Estimates from a network trained on simulations (not first-principles results).

## CaB2C14 (#35)
ML-r2SCAN shifted to the HSE06 gap results
photon energy hν at the 1 per micron onset of direct absorption: 1.1 eV

## AgPuClF4 (#12)
ML-r2SCAN shifted to the HSE06 gap results
photon energy hν at the 1 per micron onset of direct absorption: 2.2 eV

## K3PmO3 (P21/c)
ML-r2SCAN+rVV10 shifted to the HSE06 gap results
photon energy hν at the 1 per micron onset of direct absorption: 4.0 eV

## ZnHf2VF6 (#6)
ML-r2SCAN+U shifted to the HSE06 gap results
photon energy hν at the 1 per micron onset of direct absorption: 1.8 eV

## Ag2GeSeCu2 (Cmc21)
ML-r2SCAN shifted to the HSE06 gap results
photon energy hν at the 1 per micron onset of direct absorption: 0.9 eV

## Pu2O3F3 (#8)
ML-r2SCAN+U+rVV10 shifted to the HSE06 gap results
photon energy hν at the 1 per micron onset of direct absorption: 2.7 eV

## CaCdSe2 (#117)
ML-r2SCAN shifted to the HSE06 gap results
photon energy hν at the 1 per micron onset of direct absorption: 2.6 eV

## Sr2SbN2SBr (P21/m)
ML-r2SCAN+rVV10 shifted to the HSE06 gap results
photon energy hν at the 1 per micron onset of direct absorption: 3.4 eV